These calculated values have been blurred a little, so none is exact

| formula | symmetry | system | theory | remark | result |
|---|---|---|---|---|---|
| 4H-CSi | - | vacancy-hydrogen pair (V<sub>Si</sub>–H<sub>i</sub>) | approximate HSE06 | v_Si–H_i can rearrange into a lower defect; v_Si can rearrange into a lower defect | binding energy (V<sub>Si</sub><sup>×</sup> + H<sub>i</sub>′ ⇌ (V<sub>Si</sub>–H<sub>i</sub>)′, energy released on pairing) 4.32 eV |
| alpha-GaN | - | aluminum-calcium pair (Al<sub>Ga</sub>–Ca<sub>Ga</sub>) | approximate HSE06 | - | binding energy (Al<sub>Ga</sub><sup>×</sup> + Ca<sub>Ga</sub><sup>×</sup> ⇌ (Al<sub>Ga</sub>–Ca<sub>Ga</sub>)<sup>×</sup>, energy released on pairing) -0.11 eV |
| HfO<sub>4</sub>Zr | #7 | aluminum-tantalum pair (Al<sub>Zr</sub>–Ta<sub>Hf</sub>), ordered alloy | approximate HSE06 | some electrons of Al_Zr–Ta_Hf(-3) may be the host's own; some electrons of Al_Zr–Ta_Hf(-4) may be the host's own | transition level (-3/-4) above E<sub>v</sub> 4.71 eV |
| wurtzite AlN | - | boron-hydrogen pair (B<sub>Al</sub>–H<sub>i</sub>) | approximate HSE06 | - | binding energy (E<sub>F</sub> at the CBM, energy released on pairing) -0.27 eV |
| bixbyite In<sub>2</sub>O<sub>3</sub> | - | aluminum-magnesium pair (Al<sub>In</sub>–Mg<sub>In</sub>) | approximate HSE06 | the host may rearrange around Al_In–Mg_In(+2); the host may rearrange around Mg_In(+1) | binding energy (Al<sub>In</sub><sup>•</sup> + Mg<sub>In</sub><sup>•</sup> ⇌ (Al<sub>In</sub>–Mg<sub>In</sub>)<sup>••</sup>, energy released on pairing) -0.05 eV |
| α-Al2O3 | R-3c | C on O's site next to interstitial H | approximate HSE06 | the host may rearrange around C_O–H_i(-3) | transition level (-1/-3) above E<sub>v</sub> 7.84 eV |
| diamond cubic Si | #227 | indium-tin pair (In<sub>Si</sub>–Sn<sub>Si</sub>) | approximate HSE06 | - | binding energy (In<sub>Si</sub><sup>×</sup> + Sn<sub>Si</sub><sup>×</sup> ⇌ (In<sub>Si</sub>–Sn<sub>Si</sub>)<sup>×</sup>, energy released on pairing) 0.36 eV |
| baddeleyite-type HfO<sub>2</sub> | - | nitrogen-vacancy pair (N<sub>O</sub>–V<sub>O</sub>) | approximate HSE06 | - | transition level (+3/+1) above E<sub>v</sub> 1.39 eV |
| low quartz (O<sub>2</sub>Si) | - | arsenic-fluorine pair (As<sub>Si</sub>–F<sub>i</sub>) | approximate HSE06 | the host may rearrange around As_Si–F_i(-2); F_i can rearrange into a lower defect | binding energy (As<sub>Si</sub>′ + F<sub>i</sub>′ ⇌ (As<sub>Si</sub>–F<sub>i</sub>)′′, energy released on pairing) -0.21 eV |
| baddeleyite (O<sub>2</sub>Zr) | - | fluorine-lanthanum pair (F<sub>O</sub>–La<sub>Zr</sub>) | approximate HSE06 | the host may rearrange around F_O–La_Zr(+2); the host may rearrange around La_Zr(+1) | binding energy (F<sub>O</sub><sup>•</sup> + La<sub>Zr</sub><sup>•</sup> ⇌ (F<sub>O</sub>–La<sub>Zr</sub>)<sup>••</sup>, energy released on pairing) -0.15 eV |
| monoclinic Ga<sub>2</sub>O<sub>3</sub> | - | indium-oxygen pair (In<sub>Ga</sub>–O<sub>i</sub>) | approximate HSE06 | - | binding energy (In<sub>Ga</sub><sup>×</sup> + O<sub>i</sub>′′ ⇌ (In<sub>Ga</sub>–O<sub>i</sub>)′′, energy released on pairing) -0.16 eV |
| bixbyite O<sub>3</sub>Y<sub>2</sub> | - | silicon diffusing interstitially, net charge +4 | approximate r2SCAN | - | 3D migration barrier 3.54 eV |
| h-BN | - | boron-vacancy pair (B<sub>N</sub>–V<sub>N</sub>) | approximate HSE06 | - | donor level (+1/0) above E<sub>v</sub> 2 eV |